{"formula": "amorphous Se₃₆As₃₄Hf₁₉Te₁₁", "xc": "ML-r²SCAN with HSE06's shift", "remark": "a learned potential made the glass; this method failed a lab check", "predicted Tauc band gap [eV]": 1.40}